Estimated by a model fitted to DFT

1. silicon, extra Na atom between lattice sites immediately neighbouring a single Cu interstitial: ML-estimated HSE06 (remark: shallow levels aren't counted) (+1/0) level measured from the valence band maximum 0.95 eV
2. monoclinic HfO2 (P21/c), first-neighbour pair formed by the O interstitial and the Ni interstitial: ML-predicted HSE06 (remark: shallow levels aren't counted) E(-1/-2) − E_VBM 3.76 eV